ML-r2SCAN and r2SCAN+rVV10 predicts that monoclinic CoFeTe2 (space group Pc, monoclinic) has an εs of 15.2.